Within ML-r2SCAN, an isolated Sn solute atom in Pt is found to have a heat of solution from its element of -1.45 eV. An isolated Mg solute atom in Hf (#194) was studied in ML-r2SCAN, where its heat of solution from its element equals 0.38 eV. Within ML-r2SCAN, an isolated Mn solute atom in Nb is found to have a heat of solution from its element of 0.19 eV. An isolated Ru solute atom in Mn (#229) was studied in ML-r2SCAN, where its heat of solution from its element equals -0.46 eV.